Estimates, from a fitted model

Columns: ML-estimated incompressibility [GPa]; ML-estimated total thermal conductivity [W/m·K]; ML-estimated highest zone-center phonon frequency [cm-1]
Sm2SrFe2O7, 159, 3.73, 662
BaSe2O7, 33.1, 1.56, 954
HgBrH, 13.6, 0.74, 1441
Ca3NbFe3(SiO7)2 (P321), 105, 1.85, 985
InTe2 (P63/mmc), 30.3, 2.87, 160
Mn1.33Ge2.67, 93, 10.6, 258
Zr2CO, 216, 37.1, 585
Pr3FeSb5, 73, 5.8, 200
Sr2CF2O3 (Pbcn), 64, 1.93, 1603
H0.66Na1.34NiC2O6, 64, 2.55, 2074
As0.99Sb0.01S, 10.7, 1.53, 381
Bi3Sr5, 33.5, 1.09, 145
Nb7Cu6, 176, 24.2, 289
K2Cd13Te9Se5, 34.4, 0.94, 199
Ca0.75Cd0.25O, 121, 7.1, 408
Gd1.92Y0.08O3, 134, 4.19, 595